Approximate values from a learned model (not calculations)

ML-r2SCAN+rVV10 predicts that As1 Ca2 P1 Rb2 (P4mm) has an electron mass (in the ab plane) of 0.277 m_e.
ML-r2SCAN gives Lu1 Mg2 Nb1 O6 (R3) an electron mass (in the ab plane) of 4.7 m_e.
ML-r2SCAN gives YGdO2Cl2 (P4mm) an electron mass (in the ab plane) of 12.7 m_e.
ML-r2SCAN+rVV10 gives Zn2TeSe (R3m) an electron mass (in the ab plane) of 0.134 m_e.
ML-r2SCAN+rVV10 predicts that As2 Cs4 K1 Rb1 (P-6m2) has an electron mass (in the ab plane) of 0.215 m_e.
ML-r2SCAN+rVV10 predicts that Cs1 Ni2 Te3 (P-3m1) has an electron mass (in the ab plane) of 0.38 m_e.
ML-r2SCAN+rVV10 gives Ca5Sb2O2 (P4/mmm) an electron mass (in the ab plane) of 0.32 m_e.
ML-r2SCAN predicts that BeMnTe2 (R3m) has an electron mass (in the ab plane) of 1.15 m_e.
ML-r2SCAN+rVV10 gives CsKSr2Sb2 (P4mm) an electron mass (in the ab plane) of 0.282 m_e.
ML-r2SCAN gives Cd1 Cu1 F7 Sn1 (R-3) an electron mass (in the ab plane) of 0.57 m_e.
ML-r2SCAN predicts that Ba1 C2 O6 Rb2 (R-3) has an electron mass (in the ab plane) of 0.61 m_e.
ML-r2SCAN+rVV10 gives ordered Mg0.2Cd0.8Se (I-4) an electron mass (in the ab plane) of 0.137 m_e.
ML-r2SCAN gives Na6PoO6 (R-3) an electron mass (in the ab plane) of 0.51 m_e.
ML-r2SCAN+rVV10 gives Br1 Cl1 Gd2 O2 (P4mm) an electron mass (in the ab plane) of 2.59 m_e.
ML-r2SCAN predicts that F4 Na1 Pb1 (I4/mcm) has an electron mass (in the ab plane) of 1.66 m_e.
ML-r2SCAN+rVV10 gives Be4In2Te2Se5 (P4/mbm) an electron mass (in the ab plane) of 0.64 m_e.
ML-r2SCAN+rVV10 gives F4 O2 Pb1 (I4/mmm) an electron mass (in the ab plane) of 3.3 m_e.
ML-r2SCAN+U gives Fe1 Ni3 O7 Ta1 (I4mm) an electron mass (in the ab plane) of 2.50 m_e.
ML-r2SCAN predicts that Ag1 Cs1 F4 (I4/mcm) has an electron mass (in the ab plane) of 11.8 m_e.
ML-r2SCAN gives As2 Li5 Mg1 P1 Ra1 (R-3m) an electron mass (in the ab plane) of 0.36 m_e.
ML-r2SCAN+U gives Ba1 Ni1 O8 S2 (R-3) an electron mass (in the ab plane) of 25.2 m_e.
ML-r2SCAN+rVV10 predicts that Ba1 Na1 P1 (P-62m) has an electron mass (in the ab plane) of 0.63 m_e.
ML-r2SCAN+U gives Mo1 O6 Sr1 Te1 (P4/mmm) an electron mass (in the ab plane) of 1.47 m_e.
ML-r2SCAN+U+rVV10 gives Cd3 Cl24 Cr3 K7 V1 (P4/mbm) an electron mass (in the ab plane) of 11.8 m_e.
ML-r2SCAN predicts that Cu1 F3 Na1 (R3c) has an electron mass (in the ab plane) of 6.2 m_e.
ML-r2SCAN gives Li4 O5 Te1 (I4/m) an electron mass (in the ab plane) of 0.65 m_e.
ML-r2SCAN gives O9 Sr4 V2 (P-3m1) an electron mass (in the ab plane) of 6.8 m_e.
ML-r2SCAN+U gives Cr3 O8 Si2 (P63mc) an electron mass (in the ab plane) of 7.5 m_e.
ML-r2SCAN gives C6 S8 Ta1 V1 (P-4m2) an electron mass (in the ab plane) of 3.4 m_e.
ML-r2SCAN+rVV10 gives Tl4La3YS8 (R-3m) an electron mass (in the ab plane) of 1.05 m_e.
ML-r2SCAN gives O4 Re1 Sr1 (I41/a) an electron mass (in the ab plane) of 3.1 m_e.
ML-r2SCAN predicts that B12 Fr3 H12 I1 (R-3m) has an electron mass (in the ab plane) of 0.36 m_e.